Machine-learning estimates, not calculations

AuSn₄(010) with a ThP(100) overlayer / ML-estimated r²SCAN+rVV10 / W_sep: 1.23 J m⁻²
XeF₃(101̄) with an Au(111) overlayer / ML-estimated r²SCAN+rVV10 (remark: this method failed a lab check: work of separation) / W_sep: 0.3 J m⁻²
AlSb(110) with a TiAl₃(101) overlayer / ML-estimated r²SCAN+rVV10 (remark: this method failed a lab check: work of separation) / W_sep: 1.89 J m⁻²
NiBr₂(0001) with an Au(111) overlayer / ML-estimated r²SCAN+rVV10 (remark: this method failed a lab check: work of separation) / W_sep: 0.46 J m⁻²
Pt₃Si(111̄) with a MgAu(110) overlayer / ML-estimated r²SCAN+rVV10 / W_sep: 2.68 J m⁻²
Cu₂WS₄(001) with a Nb₃Au(100) overlayer / ML-estimated r²SCAN+rVV10 (remark: this method failed a lab check: work of separation) / W_sep: 2.09 J m⁻²
PdTe(101̄0) with a Cr₃C₂(001) overlayer / ML-estimated r²SCAN+rVV10 / W_sep: 2.3 J m⁻²
CdBr₂(0001) with a Mo₂C(101) overlayer / ML-estimated r²SCAN+rVV10 (remark: this method failed a lab check: work of separation) / W_sep: 0.68 J m⁻²